Interstitial Cu (Cu_i) diffusion in Mg4Cu5Zn (P4/mmm) (path: the easiest) was studied in ML-r2SCAN on a learned potential's paths, where its migration energy barrier equals 0.12 eV.
S vacancy diffusion in Sn2S3 (Pnma) (ion charge: -2, path: the easiest) was studied in ML-HSE06 on a learned potential's paths, where its migration energy barrier equals 0.75 eV.
Within ML-r2SCAN on a learned potential's paths, interstitial Ta (Ta_i) diffusion in Ta3Sn (P42/n) (path: the easiest) is found to have a migration energy barrier of 0.52 eV.
Within ML-r2SCAN on a learned potential's paths, Sc vacancy diffusion in ScGaN2 (Pmc21) (ion charge: 3, path: the easiest) is found to have a migration energy barrier of 1.52 eV.
N vacancy diffusion in YN4 (P4/mbm) (path: the easiest) was studied in ML-r2SCAN on a learned potential's paths, where its migration energy barrier equals 0.81 eV.
Bi migration by the vacancy mechanism in Bi3Sc5O12 (Ia-3d) (charge: 3, path: the easiest) was studied in ML-HSE06 on a learned potential's paths, where its migration energy barrier equals 2.15 eV.
O vacancy diffusion in Mn2GeO4 (Fd-3m) (ion charge: -2, path: the easiest) was studied in ML-HSE06 on a learned potential's paths, where its migration energy barrier equals 0.83 eV.
Within ML-HSE06 on a learned potential's paths, Sr vacancy diffusion in SrBi2Ta2O9 (Cmc21) (ion charge: 2, path: the easiest) is found to have a migration energy barrier of 4.07 eV.